A fitted model's guesses

ML-r2SCAN predicts that Li₅MnSb₄ (space group Pmmn) has a ρ of 4.16 g/cm^3.
ML-r2SCAN gives NiPtCuIn (space group P4/nmm) a v_l of 4.31 km s⁻¹.